Estimates from a network trained on simulations for real and hypothetical materials (not first-principles results):

Calculations on SrTe(100) deposited on V3S(110) with ML-r²SCAN+rVV10 (remark: this method failed a lab check) yield a work of separation W_sep of 0.98 J/m².
With ML-r²SCAN+rVV10, we obtain for LuS(100) deposited on CuS(0001), coincidence cell 2 (remark: this method failed a lab check) a work of separation W_sep of 2.50 J/m².
With ML-r²SCAN+rVV10, we obtain for ferroelectric orthorhombic ZrO2(100) deposited on ZnO2H2(101) (remark: this method failed a lab check) a work of separation W_sep of 1.49 J/m².
Calculations on I4/mmm In(101) on Fm-3m CsF(100) with ML-r²SCAN+rVV10 (remark: this method failed a lab check) yield a work of separation W_sep of 0.29 J/m².
With ML-r²SCAN+rVV10, we obtain for F-43m ScPtSb(110) on Pca21 ZrO2(100) (remark: this method failed a lab check) a work of separation W_sep of 1.37 J/m².
Calculations on RbBr(110) deposited on PbZrO3(001) with ML-r²SCAN+rVV10 (remark: this method failed a lab check) yield a work of separation W_sep of 0.55 J/m².
Calculations on Nb(100) deposited on Sb(0001) with ML-r²SCAN+rVV10 (remark: this method failed a lab check) yield a work of separation W_sep of 2.63 J/m².
Calculations on cubic ZnS(110) deposited on BaSnO3(100) with ML-r²SCAN+rVV10 (remark: this method failed a lab check) yield a work of separation W_sep of 0.82 J/m².